Estimates, from a fitted model

Columns: ML-estimated melting point T_m [K]; ML-estimated compression modulus [GPa]; ML-estimated formation enthalpy [eV/at.]; ML-estimated shear modulus [GPa]
TiSn 1579, 101, -0.43, 52
rubidium tetrabromopalladate(II) 738, 12.1, -1.41, 6.4
Cu2LaNb3W3 1790, 160, 0.04, 61
CsSbSe3Zn 923, 18.3, -0.79, 10.7
Fe8Gd26Sn9 1400, 53, -0.52, 29.9
PdTi3 1516, 137, -0.39, 48.7
HMn3 1274, 130, -0.11, 79
PPtSi 1517, 180, -0.60, 93
In9Pr26Rh8 1078, 52, -0.60, 21.4
Zr0.7Hf0.3NCl0.7 1811, 70, -2.05, 42.8
Ce6InRu2 985, 45.2, -0.39, 19.8
AgMn 1327, 83, 0.02, 35.9
gallium(III) hydride 233, 8.8, 0.17, 7.9
CaDy2Te4 1692, 41.6, -1.65, 20.3
CoO8Te2 (P-3m1) 1065, 73, -1.03, 50.0
HTi3 1513, 116, -0.23, 58